Machine-learning estimates, not calculations

| compound | space group | case | theory | remark | result |
|---|---|---|---|---|---|
| alpha-quartz silicon dioxide | P3221 | complex of a Be interstitial defect and a H interstitial defect (Be_{i}–H_{i}) | ML-predicted DFT-HSE06 | - | pair binding energy (Be_{i}× + H_{i}′ -> (Be_{i}–H_{i})′, energy released on pairing) 0.46 eV |
| CaF2 | Fm-3m | Cd on Ca's site next to Mg on Ca's site | ML-DFT-HSE06 | shallow levels aren't counted | (−2/0) transition level below the conduction band 1.07 eV |
| corundum aluminium oxide | R-3c | Cd hopping between interstitial positions, q = +2 | ML-predicted DFT-r2SCAN | - | migration barrier 2.2 eV |
| SiC | P63mc | Mn migration by the interstitial mechanism, 4H, charge +1 | estimated DFT-r2SCAN | - | migration barrier 3.32 eV |
| ferroelectric orthorhombic hafnium dioxide | - | complex of Li incorporated on the Hf sublattice and a F interstitial defect (Li_{Hf}–F_{i}) | ML-estimated DFT-HSE06 | - | pair binding energy (neutral defects, energy released on pairing) 1.77 eV |
| 2H-molybdenum(IV) sulfide | - | complex of Ni incorporated on the Mo sublattice and Ta incorporated on the Mo sublattice (NiMo–TaMo) | ML-DFT-HSE06 | shallow levels aren't counted | (−2/−1) double acceptor level above the valence band 0.89 eV |
| cubic scandium(III) oxide | - | complex of Hf incorporated on the Sc sublattice and a Sc-site vacancy (HfSc–VSc) | ML-estimated DFT-HSE06 | - | pair binding energy (neutral defects, energy released on pairing) 3.81 eV |
| 2H-tungsten disulphide | P63/mmc | complex of Al incorporated on the W sublattice and a Na interstitial defect (Al_{W}–Na_{i}) | ML-estimated DFT-HSE06 | shallow levels aren't counted | (−2/−1) double acceptor level above the valence band 0.5 eV |